tetragonal Ta2B (001)/cubic ScAs (100) | ML-r2SCAN+rVV10 (remark: this method failed a lab check) | work of separation: 3.1 J/m²
Pnma SrCO3(100) on P63/mmc Co(0001) | ML-r2SCAN+rVV10 (remark: this method failed a lab check) | work of separation: 1.0 J/m²
Pa-3 PdAs2(100) on P2/c InNbO4(010) | ML-r2SCAN+rVV10 (remark: this method failed a lab check) | work of separation: 0.7 J/m²
rock-salt KI (100)/hexagonal Tm (10-11), fit 3 | ML-r2SCAN+rVV10 (remark: this method failed a lab check) | work of separation: 0.7 J/m²
cubic LaRh2 (100)/monoclinic La2Si2O7 (011) | ML-r2SCAN+rVV10 (remark: this method failed a lab check) | work of separation: 1.6 J/m²
Im-3m Li(110) on I41md NbAs(001) | ML-r2SCAN+rVV10 (remark: this method failed a lab check) | work of separation: 2.4 J/m²
hexagonal Tb (0001)/rhombohedral Sb2Te2Se (0001) | ML-r2SCAN+rVV10 (remark: this method failed a lab check) | work of separation: 1.9 J/m²
P-3m1 CaMg2Sb2(0001) on P63/m Ca5P3O12F(0001) | ML-r2SCAN+rVV10 (remark: this method failed a lab check) | work of separation: 0.8 J/m²
fcc Cu (100)/hexagonal LaZn5 (10-10) | ML-r2SCAN+rVV10 (remark: this method failed a lab check) | work of separation: 2.8 J/m²
orthorhombic Ge2ON2 (110)/fcc Cu (110), fit 2 | ML-r2SCAN+rVV10 (remark: this method failed a lab check) | work of separation: 2.1 J/m²
Pbcn FeAl3Si2(001) on P-3m1 SnSe2(0001) | ML-r2SCAN+rVV10 (remark: this method failed a lab check) | work of separation: 2.3 J/m²
monoclinic Pt3Si (10-1)/cubic CdTe (110) | ML-r2SCAN+rVV10 (remark: this method failed a lab check) | work of separation: 1.2 J/m²
trigonal TiSe2 (0001)/rock-salt MgO (100), fit 2 | ML-r2SCAN+rVV10 (remark: this method failed a lab check) | work of separation: 0.4 J/m²
orthorhombic RbO (011)/zinc-blende ZnTe (100) | ML-r2SCAN+rVV10 (remark: this method failed a lab check) | work of separation: 0.3 J/m²
tetragonal BaSrTi2O6 (110) [perovskite (100)]/monoclinic MgGeO3 (11-1) | ML-r2SCAN+rVV10 (remark: this method failed a lab check) | work of separation: 1.5 J/m²
tetragonal Zr2Ni (101)/fcc Li (110), fit 4 | ML-r2SCAN+rVV10 (remark: this method failed a lab check) | work of separation: 1.9 J/m²
tetragonal AgTcO4 (001)/monoclinic In2Ge2O7 (010), fit 2 | ML-r2SCAN+rVV10 (remark: this method failed a lab check) | work of separation: 0.9 J/m²
orthorhombic PtSi (100)/rhombohedral KNdTe2 (10-14), fit 2 | ML-r2SCAN+rVV10 (remark: this method failed a lab check) | work of separation: 1.1 J/m²
hexagonal MnBi (10-10)/tetragonal Ca4As2O (001) | ML-r2SCAN+rVV10 (remark: this method failed a lab check) | work of separation: 0.6 J/m²
P63/mmc Na3As(0001) on P63/mmc Na3As(10-10), fit 2 | ML-r2SCAN+rVV10 (remark: this method failed a lab check) | work of separation: 0.7 J/m²
ilmenite-type CaSnO3 (01-12)/hexagonal BaNiO3 (10-10) | ML-r2SCAN+rVV10 (remark: this method failed a lab check) | work of separation: 1.0 J/m²
cubic Rb2Se (110)/rhombohedral TlBiS2 (10-14) | ML-r2SCAN+rVV10 (remark: this method failed a lab check) | work of separation: 0.5 J/m²
P63mc BeO(10-10) on I-42m NiSi3P4(102) | ML-r2SCAN+rVV10 (remark: this method failed a lab check) | work of separation: 0.6 J/m²
tetragonal Mn3Ga (001)/rock-salt TmN (100) | ML-r2SCAN+rVV10 (remark: this method failed a lab check) | work of separation: 1.7 J/m²